Machine-learning estimates, not calculations

Calculations on the Sc_Hf-Fe_i complex in monoclinic HfO2 with ML-estimated HSE06 yield a binding energy evaluated at the conduction band's bottom of -0.1 eV.
With estimated HSE06, we obtain for a complex of cadmium substituting for boron and zinc at a boron site in zinc-blende BAs a binding energy of the -1 complex of 0.05 eV.
With ML-estimated HSE06, we obtain for Si on Ga's site next to interstitial N in zinc-blende GaAs a defect-pair binding energy for Si_Ga(+1) + N_i(-1) → Si_Ga–N_i(0) of 0.96 eV.
With ML-predicted HSE06, we obtain for an extra Li atom between lattice sites with the Si interstitial as its nearest neighbour in diamond cubic Si (space group Fd-3m) (remark: shallow levels aren't counted) a +3/+1 level, VBM-referenced of 0.13 eV.
Calculations on the nearest-neighbour configuration of substitutional Br on the N site and substitutional O on the N site in h-BN (space group P63/mmc) with surrogate HSE06 yield a fixed-charge binding energy (q = +1) of 0.47 eV.
With ML-predicted HSE06, we obtain for Ba substituting for Al next to Ga at an Al site in α-Al2O3 a binding energy of the neutral pair of 0.22 eV.
With estimated r2SCAN, we obtain for the H interstitial, q = -1 in rutile GeO2 a migration barrier of 0.73 eV.
With ML-estimated HSE06, we obtain for the W_Ti substitutional defect immediately neighbouring Al occupying one Ti site in anatase TiO2 (remark: shallow levels aren't counted) a +1/0 level relative to the VBM of 3.32 eV.
With surrogate HSE06, we obtain for Li on Mg's site next to Sn on Mg's site in rock-salt MgO a neutral complex dissociation energy of 4.65 eV.
Calculations on a complex of Hf occupying one Zr site and Cl substituting for O at nearest-neighbour separation in monoclinic ZrO2 (space group P21/c) with ML-HSE06 yield a binding energy with pair and constituents neutral of 0.09 eV.
With ML-HSE06, we obtain for the O_N-Sr_Al pair in wurtzite AlN (space group P63mc) a defect-pair binding energy for O_N(+1) + Sr_Al(+1) → O_N–Sr_Al(+2) of 0.56 eV.
With ML-estimated HSE06, we obtain for Zr at a site normally held by La adjacent to P occupying one O site in A-La2O3 a defect-pair binding energy for P_O(+3) + Zr_La(+1) → P_O–Zr_La(+4) of 0.71 eV.
With ML-estimated HSE06, we obtain for substitutional Ag on the Ga sublattice paired with Cd on the Ga site in 3C-GaP (remark: shallow levels aren't counted) a transition level above valence band (-1/-2) of 0.62 eV.
Calculations on O on C's site next to S on Si's site in 4H-SiC (space group P63mc) with surrogate HSE06 yield a binding energy (positive if they attract) (between neutral defects) of 2.4 eV.
With surrogate r2SCAN, we obtain for Nb on the Ga site paired with a Ga vacancy [+2] in GaSb (zinc-blende) a kinetic barrier to long-range diffusion of 1.9 eV.
Calculations on a complex of an extra, interstitial Ge atom and a H_i interstitial in zinc-blende SiGe (an ordered alloy) with estimated HSE06 yield a binding energy (positive if they attract) (Fermi level at the valence band's top) of 0.68 eV.
With ML-estimated HSE06, we obtain for a complex of the Li-on-Ga substitution and substitutional B on the Ga site at nearest-neighbour separation in β-Ga2O3 (space group C2/m) (remark: shallow levels aren't counted) a (0/-1) level measured from the valence band maximum of 1.43 eV.
With estimated HSE06, we obtain for Mo occupying one W site as a nearest neighbour of Te on the S sublattice in bulk 2H-WS2 a binding energy when E_F lies at the conduction band's bottom of -0.11 eV.
Calculations on vacancy-mediated B_Cu (V_Cu partner) in fcc Cu with surrogate r2SCAN yield a diffusion barrier of 0.97 eV.
Calculations on As interstitial in charge state +1 in diamond with ML-estimated r2SCAN yield an energy barrier for diffusion (excluding formation) of 4.46 eV.
With estimated HSE06, we obtain for Sn on the Cd sublattice in the first coordination shell of the Ag_Cd substitutional defect in zinc-blende CdTe (space group F-43m) an energy released by the reaction Ag_Cd(-1) + Sn_Cd(0) → Ag_Cd–Sn_Cd(-1) of 0.11 eV.
With ML-estimated r2SCAN, we obtain for the +3 state of Br on the As site paired with a As vacancy in zinc-blende AlAs a migration enthalpy of 2.5 eV.
With ML-estimated HSE06, we obtain for a complex of Y in place of one Ga atom and a Li_i interstitial in wurtzite GaN an energy lowering upon pairing, Y_Ga(0) + Li_i(+1) → Y_Ga–Li_i(+1) of 0.11 eV.
With estimated r2SCAN, we obtain for interstitial Ge atoms, q = 0 in LaAlO3 (rhombohedral) a migration enthalpy of 1.12 eV.
With ML-HSE06, we obtain for the nearest-neighbour configuration of Hf occupying one Zn site and Br at a site normally held by O in wurtzite ZnO (space group P63mc) a binding energy with pair and constituents neutral of -1.11 eV.
With estimated HSE06, we obtain for the Al_Si-N_O pair in α-quartz SiO2 (remark: shallow levels aren't counted) a -1/-2 ionization level above the VBM of 5.37 eV.
Calculations on substitutional S on the O sublattice beside Ga in place of one Hf atom in HfZrO4 (space group Pc) (an ordered alloy) with ML-predicted HSE06 (remark: shallow levels aren't counted) yield a +5/+3 level, VBM-referenced of 1.25 eV.
With ML-predicted HSE06, we obtain for Be on Si's site next to interstitial K in Si2N2O (space group Cmc21) a binding energy associated with Be_Si(0) + K_i(+1) → Be_Si–K_i(+1) of 1.06 eV.
With surrogate HSE06, we obtain for the Ga_Ge-V_Ge pair, q = 0 in Ge (diamond-cubic) a hopping barrier for long-range diffusion of 1.1 eV.
With estimated HSE06, we obtain for one Ga atom in place of a host O atom in the first coordination shell of a single Na atom replacing Sn in rutile SnO2 (space group P42/mnm) a charge-neutral pair binding energy of 6.92 eV.
With ML-estimated HSE06, we obtain for Sr on In's site next to interstitial In in zinc-blende InP (space group F-43m) (remark: shallow levels aren't counted) a ε(+2/0) − E_V of 1.08 eV.
Calculations on Ag substituting for Mo adjacent to one F atom in place of a host S atom in 2H-MoS2 with ML-predicted HSE06 (remark: shallow levels aren't counted) yield a depth of the 0/-1 level below the CBM of 1 eV.